Estimates for ideal, clean interfaces

orthorhombic Ru4Si3(010) with a tetragonal tetrapalladium sulfide (100) overlayer / estimated r²SCAN+rVV10 / work of separation 3.65 J/m²
cadmium(0001)/C40-type vanadium disilicide (11−21) interface / estimated r²SCAN+rVV10 (remark: this method has passed no lab check, and failed one on pairs that react) / work of separation 1.36 J/m²
Fd-3m PrPt2(100) on P63/mmc Ti(10-11) / estimated r²SCAN+rVV10 / work of separation 4.09 J/m²
tetragonal germanium dioxide (101) with a cubic scandium trialuminide (110) overlayer / estimated r²SCAN+rVV10 (remark: this method failed a lab check: work of separation) / work of separation 3.19 J/m²
Fm-3m Ag(111) on Pnma IrGe(011) / estimated r²SCAN+rVV10 / work of separation 2.02 J/m²
B3 aluminum antimonide (110) with a half-Heusler LiAlGe(110) overlayer / estimated r²SCAN+rVV10 / work of separation 1.64 J/m²
lanthanum(111)/C-terminated ζ-Fe2N-type ditungsten carbide (110) interface / estimated r²SCAN+rVV10 (remark: this method has passed no lab check, and failed one on pairs that react) / work of separation 3.42 J/m²
orthorhombic tin monosulfide (100) with an orthorhombic Nb2B3(010) overlayer / estimated r²SCAN+rVV10 (remark: this method failed a lab check: work of separation) / work of separation 2.33 J/m²
orthorhombic lanthanum indate (100) with a cubic sodium bromide (110) overlayer / estimated r²SCAN+rVV10 / work of separation 0.91 J/m²
cubic potassium bromide (100) with a rock-salt ThGe(100) overlayer / estimated r²SCAN+rVV10 (remark: this method failed a lab check: work of separation) / work of separation 0.34 J/m²
I4/mmm MoSi2(110) on P-3m1 La2O2S(0001) / estimated r²SCAN+rVV10 (remark: this method failed a lab check: work of separation) / work of separation 1.18 J/m²
Cmc21 MoP2(010) on Cmce KO(110) / estimated r²SCAN+rVV10 (remark: this method failed a lab check: work of separation) / work of separation 0.9 J/m²
Fm-3m Pb(110) on Fm-3m Ir2P(100) / estimated r²SCAN+rVV10 / work of separation 2.98 J/m²
tetragonal V3B2(110) with an orthorhombic iron monoboride (210) overlayer / estimated r²SCAN+rVV10 / work of separation 4.76 J/m²
orthorhombic rubidium tetrachlorozincate (001) with a CuAu-type NbIr(101) overlayer / estimated r²SCAN+rVV10 (remark: this method failed a lab check: work of separation) / work of separation 0.67 J/m²
Pm-3m ZrIr3(100) on Pa-3 PtP2(110) / estimated r²SCAN+rVV10 (remark: this method failed a lab check: work of separation) / work of separation 4.25 J/m²